Neural-network predictions.

Calculations on trigonal O2 S1 Y2 (space group P3̄m1) with ML-r2SCAN and HSE06 yield a static dielectric constant κ of 12.6.
With ML-r2SCAN+rVV10, we obtain for triclinic Sc1 Se2 Si1 Te1 (space group P1̄) (temp. 300 K) a lattice thermal conductivity without isotope scattering of 4.9 W m⁻¹ K⁻¹.
Calculations on monoclinic Ag3 Be2 Cu1 Se8(2 0 1̄) (space group C2/m) with an ML model of the study of adsorption in HSE06+D4 (starting from r2SCAN's structures) yield an O adsorption energy (HSE06+D4) of 1.35 eV.
Calculations on N on Se's site in La2O2Se (space group P-3m1) with ML-r2SCAN with HSE06 band edges (remark: further charges may be stable) yield an acceptor level (0/−) above Ev of 1.15 eV.
Calculations on orthorhombic B1 Ca2 F1 P2 (space group Pnma) with ML-HSE06 yield an optical permittivity ε_opt of 5.71.
With ML-r2SCAN, we obtain for orthorhombic B6 O29 Si10 (space group C222) a static dielectric constant κ of 4.07.
With ML-r2SCAN, we obtain for cubic Gd2 O4 Sr1 (space group Fd3̄m) (temp. 300 K) a lattice thermal conductivity without isotope scattering of 11.4 W m⁻¹ K⁻¹.
With ML-r2SCAN+rVV10 with HSE06 band edges, we obtain for GaAs (110) contacted by ScRh₃ (111) (remark: this method failed a lab check) a Schottky barrier to the conduction band of 0.57 eV.
With ML-r2SCAN, we obtain for Si11Sn3Ge21 (space group P42/ncm) an orientation-averaged linear expansion coefficient α(300 K) of 5.8 10⁻⁶/K.
With ML-r2SCAN+rVV10, we obtain for the YAlO₃ (010)/In (101) interface (remark: this method failed a lab check) an interfacial cleavage energy of 1.44 J/m^2.
With ML-r2SCAN, we obtain for amorphous 46.4Al₂O₃-32.1Y₂O₃-21.4TiO₂ (mol%) (remark: a learned potential made the glass) a low-frequency dielectric constant of 14.1.
Calculations on Be2V6Cr5GaFe4 (space group Pmc21) with ML-r2SCAN yield a predicted band-gap energy of 0.00 eV.
With ML-r2SCAN and r2SCAN+rVV10, we obtain for KNdS2 (space group R-3m) an optical permittivity ε_opt of 4.61.
With ML-HSE06 on a learned potential's paths, we obtain for Vac_O migration in orthorhombic O9 Sr8 (space group Immm) (ion charge: -2, path: the easiest) a diffusion barrier of 1.15 eV.
With ML-r2SCAN, we obtain for hexagonal I1 Pb2 Y2 (space group P6₃/mmc) a shear elastic modulus of 14.8 GPa.
Calculations on orthorhombic C1 Ge2 Sc1 Y3 (space group Immm) with ML-r2SCAN yield a bare plasma frequency ωpl of 1.07 eV.